CoMnO$_{2}$ (R$\bar{3}$m) | ML-r²SCAN+U | vibrational Helmholtz free energy at 600 K -61 meV per atom
YScPdAu (P$\bar{6}$2m) | ML-r²SCAN | interband imaginary permittivity ε″ at 2 eV 11.0
Mg$_{2}$CoF$_{6}$ (Cc) | ML-r²SCAN+U | ΔE to next CB (same spin) 0.08 eV
Sr(001)/corundum-type Ga$_{2}$O$_{3}$(01$\bar{1}$2) interface | ML-r²SCAN+rVV10 (remark: this method failed a lab check) | contact angle 0 deg